Properties predicted by machine learning for real and hypothetical materials (not calculations):

The (110) facet of Mg$_4$TeSe$_3$ (space group Pmn2$_1$, #31) was studied in an ML model of the study of adsorption in HSE06 (starting from r2SCAN's structures), where its E$_{ads}$(H) from HSE06 equals 1.85 eV.
Within ML-r2SCAN, the (100) facet of MgBeS$_2$ (space group Pna2$_1$, #33) (from the bulk band edges) is found to have an ionization potential (IP) of 6.68 eV.